## a-La0.9Zr0.1O0.94N0.4 gate dielectric on monolayer MoS2
ML-r2SCAN with hybrid band edges results
remark: a learned potential made the glass; this method failed a lab check
conduction-band offset (insulator minus the semiconductor): 2.42 eV

## ZrSiSe–monolayer ZrNCl interface
ML-r2SCAN+rVV10 with HSE06 band edges results
remark: this method failed a lab check
Schottky barrier height for electrons: 0.37 eV

## orthorhombic Te3P (122) surface [#62]
ML-PBEsol results
work function φ: 4.71 eV

## polar orthorhombic ZrO2 (100)/cubic InP (111)A heterojunction, lattice match 2
ML-r2SCAN+rVV10 with HSE06 band edges results
valence-band offset (film minus the substrate): -3.44 eV

## Sc2CF2 [P-3m1], Fe on Sc's site
ML-r2SCAN+rVV10 with HSE06 band edges results
remark: further charges may be stable
acceptor ionization energy (0/−1): 1.14 eV

## tetragonal ordered Cd0.5Zn0.5SiP2 [#82], point defect Cl_i
an ML model of the study of a defect (r2SCAN, against HSE06's band edges) results
remark: further charges may be stable
defect formation energy E_f (EF at midgap, most favorable chemical potentials): 3.71 eV

## La0.5Bi0.5InO3/K0.5Ag0.5NbO3 on NdScO3(001)
an ML model of a dielectric-dependent hybrid with spin–orbit coupling results
remark: this method failed a lab check
valence-band offset (first layer minus the second layer): 0.33 eV

## lithium formate monohydrate (CH3LiO3), (100) face
ML-r2SCAN+rVV10 results
ionization potential (IP): 6.44 eV

## tetragonal YHfTi3Ga3Fe8 [#123]
ML-r²SCAN results
electron-phonon resistivity at 300 K: 37.0 μΩ cm

## monoclinic Ba3Ti4Sn2O15 [#8]
ML-r²SCAN results
elastic shear modulus: 66 GPa

## monoclinic Ta2VSe6 (910) surface [#12]
ML-r²SCAN results
Ead of H using r²SCAN: 0.34 eV

## monoclinic AuSCl5 [#14]
ML-r2SCAN+rVV10 results
me*: 2.9 mₑ

## Na2Ca2YGa3O9 [P-1], (010) surface
ML-r²SCAN results
ionization potential (IP): 5.25 eV

## monoclinic Cu2HgSiSe3S [#8], point defect Al_Si
ML-r2SCAN with HSE06 band edges results
remark: further charges may be stable
acceptor ionization energy (0/−1): 0.03 eV

## amorphous Te36Ga34Ge23Sb7
ML-r2SCAN+D3 results
remark: a learned potential made the glass
predicted E_gap (excl. tail states): 1.28 eV

## triclinic Cs7CaCu2Cl11 (1-12) surface [#1], from the bulk band edges
ML-HSE06 results
ionization potential (IP): 4.84 eV

## monoclinic Sc8RuAu2 [#12]
ML-r²SCAN results
elastic shear modulus: 40.4 GPa

## amorphous Ta2O5-SiO2 (molar ratio 35.1:64.9)
ML-r2SCAN with HSE06's shift results
remark: a learned potential made the glass; this method failed a lab check
predicted band gap energy by the Tauc method: 5.07 eV

## In0.8125Ga0.1875P0.625Sb0.375/GaAs0.125Sb0.875 on GaAs(001)
ML-HSE06 with spin–orbit coupling results
remark: this method failed a lab check
valence-band offset (first layer minus the second layer): -0.42 eV

## film of face-centered cubic Pd (100) on Th3P4-type Th3Sb4 (110)
ML-r2SCAN+rVV10 with HSE06 band edges results
remark: this method failed a lab check
Schottky barrier height for electrons: -0.01 eV

## Pm-3m TiRe(100) on Fm-3m TiN(100)
ML-r2SCAN+rVV10 results
remark: this method failed a lab check
interfacial work of separation: 5.49 J/m²

## tetragonal HfAu2Ag [#119]
ML-r²SCAN results
elastic shear modulus: 45.9 GPa

## amorphous Ga58Zn22Si20 oxide
ML-r2SCAN+rVV10 results
remark: a learned potential made the glass
formation energy per atom: -2.14 eV per atom

## orthorhombic SrCa2FeF8 [#47]
ML-HSE06 results
predicted band gap: 4.34 eV

## orthorhombic Sr2CaAlO4H [#46]
ML-HSEsol results
enthalpy of formation: -2.72 eV per atom

## Ir (111)–monolayer Bi2Te3 interface
ML-r2SCAN+rVV10 with HSE06 band edges results
remark: this method failed a lab check
Schottky barrier height for electrons: -0.59 eV

## monoclinic SiIrPtW2 [#12]
ML-PBEsol results
elastic shear modulus: 132 GPa

## tetragonal Y5Ge3O12C [#107]
ML-r2SCAN, without spin-orbit coupling, over all directions results
me*: 1.33 mₑ

## CdCN2 [R-3m], (01-12) surface
ML-RPBE results
RPBE ΔE_ads(*H): 0.73 eV

## orthorhombic Ti3SN [#63]
ML-r²SCAN results
elastic shear modulus: 103 GPa

## amorphous Se49As24Ge18Ga9
ML-HSE06 results
remark: a learned potential made the glass
predicted E_gap (excl. tail states): 2.02 eV

## amorphous Ge51Na28Ti21 oxide
ML-r2SCAN with HSE06's shift results
remark: a learned potential made the glass; this method failed a lab check
predicted band gap energy by the Tauc method: 4.55 eV